Formula & Space group & Method & Onset of direct absorption at 1 per μm [eV] \\
\hline
ordered Ba0.8Ca0.2SnO3 & P4/mmm & ML-r2SCAN shifted to the HSE06 gap & 3.34 \\